Estimates, from a fitted model

# ML-estimated E_g [eV]; ML-estimated thermal conductivity κ [W/mK]; ML-estimated high-frequency dielectric constant
Cs3Co0.6Pd0.4Cl5 = 2.6, 0.57, 2.72
C2H2Na2S0.51Se2.49O6F6 = 4.5, 0.88, 2.33
Hg7.5P4Br0.04Cl5.96 = 2.1, 0.73, 6.5
SnAg4As2Se5S3 = 1.3, 0.241, 8.6
CaMnI4O12 = 3.3, 1.37, 3.94
Al0.75Cd0.55Sb0.45Te0.25 = 1.2, 2.53, 11.8
Sb1.9Ge0.1Se3 = 1.1, 0.78, 15.9
Cs0.6K1.4WS4 = 2.5, 1.05, 4.20
Bi2InCa2S4Cl5 = 2.2, 0.70, 5.4
Sr3CaSb2O = 1.4, 1.17, 7.3
Ba3Nb2S9 = 1.9, 0.71, 6.7
Ru2Rb3Cl9 = 1.7, 0.86, 3.59
CdH3C2SN3F2 = 4.3, 1.13, 2.90
V0.24Sn2.76O5 = 2.8, 6.6, 4.33
Re3O7Br7 [Pbcm] = 2.1, 1.43, 4.66
LiInBr4O12 = 4.9, 1.34, 3.37
SbNF6 = 5.1, 1.24, 2.00
Ba3YbInSe0.1S5.9 = 2.4, 1.00, 5.1
NaLi2(NH2)3 = 4.0, 2.61, 2.47
Gd3W0.9S0.1O6Cl3 [P63/m] = 3.7, 1.58, 4.33
Pb2Sr3O7 = 1.8, 1.46, 4.64
PtCuCdS4 = 1.2, 2.24, 10.1
VFeW2O8 = 1.3, 3.42, 6.1
CaSe0.5S0.5 = 4.1, 8.9, 4.70